DyMg<sub>2</sub>Cr<sub>3</sub>S<sub>8</sub> in R-3m by ML-DFT (r2SCAN) (remark: without LO-TO splitting) => highest optical phonon frequency at Γ 376 cm⁻¹
I4/mmm Mn2Au(110) on R-3m Bi2Te3(0001) by ML-r2SCAN+rVV10 with HSE06 band edges (remark: this method failed a lab check) => barrier height Φ<sub>Bn</sub> -0.80 eV
a-Si<sub>0.91</sub>Hf<sub>0.07</sub>P<sub>0.02</sub>O<sub>2.01</sub> by ML-DFT (r2SCAN) (remark: a learned potential made the glass) => static relative permittivity 4.25
amorphous hafnium lithium silicon lutetium oxynitride (Hf<sub>0.61</sub>Li<sub>0.16</sub>Si<sub>0.15</sub>Lu<sub>0.08</sub>O<sub>0.688</sub>N<sub>0.688</sub>) by ML-r2SCAN+rVV10 (remark: a learned potential made the glass) => energy of formation -2.48 eV/atom
ordered Ga<sub>0.25</sub>Al<sub>0.75</sub>N in P-43m, Mg-for-Al substitution (MgAl) by ML-r2SCAN with HSE06 band edges (remark: further charges may be stable) => acceptor ionization energy (1−/0) 1.03 eV
(101)-oriented Sr<sub>3</sub>TiBi<sub>4</sub>Pd<sub>6</sub>Rh<sub>2</sub> surface in P1 by ML-DFT (r2SCAN) => workfunction 3.43 eV
1L bismuth telluride/purple plague (111) interface by ML-r2SCAN+rVV10 => rigid work of separation 0.73 J m⁻²
Zr3N in Pnma, (001) surface by ML-DFT (r2SCAN) => surface energy γ 2.06 J m⁻²
B<sub>2</sub>SiO<sub>5</sub> in Imm2 by ML-DFT (r2SCAN) => high-frequency dielectric constant ε<sub>∞</sub> (r2SCAN) 2.67
C10K12IN5O3 in P21 by ML-r2SCAN+rVV10 => CBM effective mass 2.60 m_e
Tb<sub>2</sub>HfS<sub>5</sub> in Pnma by ML-r2SCAN and r2SCAN+rVV10 => ε<sub>∞</sub> 7.93
Sc<sub>4</sub>MgCo<sub>3</sub> in P6<sub>3</sub>mc by ML-DFT (r2SCAN) => intraband plasma frequency 2.01 eV
(10-10)-oriented Dy<sub>8</sub>CoGa<sub>3</sub> surface in P6<sub>3</sub>mc by ML-DFT (r2SCAN) => workfunction 3.10 eV
amorphous Si48La25O19Na8 oxide by ML-r2SCAN+rVV10 (remark: a learned potential made the glass) => tensile modulus 65 GPa
LiZn(100)/antimony trisulfide (100) junction by ML-r2SCAN+rVV10 (remark: this method failed a lab check) => work of separation (WoS) 1.25 J m⁻²
LiCoSn<sub>4</sub> in I4/mcm, Co and Li on each other's sites, charge: 0 by ML-DFT (r2SCAN) => E<sub>f</sub> (close antisite pair) 1.31 eV
NbMo<sub>2</sub>B<sub>4</sub> in Immm by ML-DFT (r2SCAN) => bulk modulus K 312 GPa
CaSc<sub>6</sub>Ga in Amm2 by ML-DFT (r2SCAN) => intraband plasma frequency 1.45 eV
GaSiTe in R-3m, at 300 K by ML-r2SCAN+rVV10 => isotopically pure lattice thermal conductivity 24.2 W/m·K
W3Cr3B4 in Amm2 by ML-DFT (r2SCAN) => E<sub>f</sub> -0.34 eV/atom
amorphous silicon zirconium oxynitride (Si<sub>0.8</sub>Zr<sub>0.2</sub>O<sub>0.762</sub>N<sub>0.825</sub>) by ML-r2SCAN+rVV10 (remark: a learned potential made the glass) => mass density ρ<sub>m</sub> 3.35 g/cm3
aluminum monophosphide in F-43m, Cu-for-Al substitution (CuAl) by an ML model of the study of a defect (r2SCAN, against HSE06's band edges, with one trapped carrier's self-interaction removed) (remark: further charges may be stable) => ΔH<sub>f</sub> of the defect at E<sub>F</sub> = E<sub>VBM</sub> + E<sub>g</sub>/2 in its most favorable growth limit 1.67 eV
wolfram, dilute Ge solute by ML-DFT (r2SCAN) => solution enthalpy referenced to the pure solute element 1.20 eV
K3NaV4Ni4O16 in I4/m by ML-r2SCAN, quasi-harmonic to first order => α<sub>V</sub>/3 at 300 K (r2SCAN) 12.7 ×10⁻⁶ K⁻¹